Predictions of a model fitted to DFT for materials that may not exist

CsAg15Al16Te8Se24 (No. 1), (1-10) surface | ML-r2SCAN meta-GGA | surface energy per unit area: 0.37 J/m2